Machine-learning estimates, not calculations

## ZrO2, Ni(i)^+2, tetragonal
ML-predicted HSE06 results
migration barrier: 2.29 eV

## zinc-blende ZnSe (space group F-43m), Be on the Zn site paired with interstitial N
ML-predicted HSE06 results
pair binding energy at total charge -1: 0.44 eV

## silicon, nearest-neighbor pair of a Mn_i interstitial and an extra, interstitial Cu atom
surrogate HSE06 results
binding energy (positive if they attract) (Cu_i(+1) + Mn_i(+1) → Cu_i–Mn_i(+2)): 0.1 eV

## hexagonal La2O3, nearest-neighbor pair of a tungsten atom occupying a lanthanum site and lithium in place of one lanthanum atom
estimated HSE06 results
remark: shallow levels aren't counted
charge transition level (-1/-2) below the conduction band minimum: 0.8 eV